Crystal & Functional & Remark & Schottky barrier to the conduction band [eV] \\
\hline
cubic VN(100)/orthorhombic PbZrO$_3$(001) stack & ML-r2SCAN+rVV10 with HSE06 band edges & this method failed a lab check & 0.46 \\
cubic NdHg(100)/tetragonal SnO$_2$(100) stack & ML-r2SCAN+rVV10 with HSE06 band edges & this method failed a lab check; 4f levels left out & -0.77 \\
hexagonal MgB$_2$(10$\bar{1}$1)/cubic LaAlO$_3$(110) stack & ML-r2SCAN+rVV10 with HSE06 band edges & this method failed a lab check & 0.59 \\
Fm-3m Co2FeAl(111) on R-3 ZnPtF6(01-12) & ML-r2SCAN+rVV10 with HSE06 band edges & this method failed a lab check & 1.19 \\
Fm-3m Au(100) on P42/mnm RuIn3(101) & ML-r2SCAN+rVV10 with HSE06 band edges & this method failed a lab check & 0.27 \\
orthorhombic Ga(100)/tetragonal Ba$_3$SiO$_5$(001) stack & ML-r2SCAN+rVV10 with HSE06 band edges & this method failed a lab check & 2.73 \\
Pm-3n Mo3Ge(111) on I41/a BaMoO4(001) & ML-r2SCAN+rVV10 with HSE06 band edges & this method failed a lab check & 0.87 \\
hexagonal La(0001)/monoclinic Ca$_3$WO$_6$(010) stack & ML-r2SCAN+rVV10 with HSE06 band edges & this method failed a lab check & 0.17 \\
cubic Ca(111)/cubic RuGe(100) stack & ML-r2SCAN+rVV10 with HSE06 band edges & this method failed a lab check & 0.38 \\
I4/mcm Hf2Si(101) on P63mc AlN(11-20) & ML-r2SCAN+rVV10 with HSE06 band edges & this method failed a lab check & 2.47 \\
cubic TiW(111) [bcc (111)]/orthorhombic SrSnO$_3$(001) stack, coincidence cell 2 & ML-r2SCAN+rVV10 with HSE06 band edges & this method failed a lab check & -0.16 \\
orthorhombic Ni$_2$Si(001)/rhombohedral SrCN$_2$(01$\bar{1}$2) stack & ML-r2SCAN+rVV10 with HSE06 band edges & this method failed a lab check & 1.87 \\
Fm-3m Ag(111) on Fm-3m KH(110) & ML-r2SCAN+rVV10 with HSE06 band edges & this method failed a lab check & 1.35 \\
orthorhombic CuTe(001)/cubic La$_2$Sn$_2$O$_7$(100) stack & ML-r2SCAN+rVV10 with HSE06 band edges & this method failed a lab check & 2.65 \\
Fm-3m Ag(111) on Pnma MoO3(100) & ML-r2SCAN+rVV10 with HSE06 band edges & this method failed a lab check & 0.28 \\
cubic MgPd(110)/trigonal HfS$_2$(0001) stack & ML-r2SCAN+rVV10 with HSE06 band edges & this method failed a lab check & 0.21 \\